Within ML-r2SCAN+rVV10, the (110) surface of BaSrCa2Se4 (space group Imma) (from the bulk band edges) is found to have a VBM depth below vacuum of 4.7 eV.

monoclinic VCrLaCaO₆(112) (space group Pc, monoclinic) (from the bulk band edges) was studied in ML-HSE06 hybrid DFT, where its VBM depth below vacuum equals 5.8 eV.

Within ML-r2SCAN meta-GGA, hexagonal TmO₃H₃(101̄0) (space group P6₃/m, hexagonal) (from the bulk band edges) (remark: 4f levels left out) is found to have a VBM depth below vacuum of 5.7 eV.

The (110) surface of Zn2V2O7 (space group C2/m) (from the bulk band edges) was studied in ML-HSE06 hybrid DFT, where its VBM depth below vacuum equals 8.4 eV.

Within ML-HSE06 hybrid DFT, monoclinic BiAsO₄(101) (space group P2₁/m, monoclinic) (from the bulk band edges) is found to have a VBM depth below vacuum of 8.0 eV.

Within ML-r2SCAN+rVV10, orthorhombic TaAlBr₈(100) (space group Cmcm, orthorhombic) (from the bulk band edges) is found to have a VBM depth below vacuum of 7.1 eV.

Within ML-r2SCAN+U, triclinic RbTaCl₃·2H₂O(001) (space group P1̄, triclinic) (from the bulk band edges) is found to have a VBM depth below vacuum of 3.9 eV.

Within ML-HSE06 hybrid DFT, tetragonal CdNa₄OF₄(100) (space group P4/nmm, tetragonal) (from the bulk band edges) is found to have a VBM depth below vacuum of 4.5 eV.

Within ML-HSE06 hybrid DFT, monoclinic ordered AgAlTe₁.₅S₀.₅(001) (space group C2, monoclinic) (from the bulk band edges) is found to have a VBM depth below vacuum of 5.9 eV.

orthorhombic AgKCsSeCl(100) (space group Cmc2₁, orthorhombic) (from the bulk band edges) was studied in ML-r2SCAN+rVV10, where its VBM depth below vacuum equals 3.6 eV.

Within ML-r2SCAN+rVV10, the (10-1) surface of TlSbP2Se6 (space group P21) (from the bulk band edges) is found to have a VBM depth below vacuum of 5.7 eV.

Within ML-HSE06 hybrid DFT, the (10-12) surface of SrCd2As2 (space group P-3m1) (from the bulk band edges) is found to have a VBM depth below vacuum of 4.1 eV.

Within ML-HSE06 hybrid DFT, monoclinic YLiS₂(001) (space group P2₁/c, monoclinic) (from the bulk band edges) is found to have a VBM depth below vacuum of 6.0 eV.

trigonal Na₂Ga₂O₇B₂(101̄2) (space group P3̄1c, trigonal) (from the bulk band edges) was studied in ML-r2SCAN meta-GGA, where its VBM depth below vacuum equals 7.1 eV.

The (201) surface of CsCaP (space group P4/nmm) (from the bulk band edges) was studied in ML-r2SCAN+rVV10, where its VBM depth below vacuum equals 2.6 eV.

The (10-10) surface of YI3 (space group P-3c1) (from the bulk band edges) was studied in ML-HSE06 hybrid DFT, where its VBM depth below vacuum equals 7.1 eV.